Estimates, from a fitted model

For each compound: ML-estimated θ_D [K]; ML-estimated bulk modulus B [GPa]; ML-estimated volume per atom [Å³]; ML-estimated thermal conductivity [W/(m K)]
ErRhSb: 245, 117, 20.6, 9.7
Ge3Hf2Ir3Mn3: 287, 189, 15.06, 4.49
HfTl2B8O15: 346, 46.4, 12.34, 1.86
Co3Cr2O12Si3 (Ia-3d, no. 230): 668, 187, 9.81, 4.58
Ca3IrNiO6: 388, 134, 12.04, 2.80
Pb2.87Sr0.05Sn1.02Te2: 147, 36.6, 32.5, 0.72
Au4LaSn2: 166, 95, 21.4, 13.1
SrAl9Fe2: 449, 82, 17.40, 6.5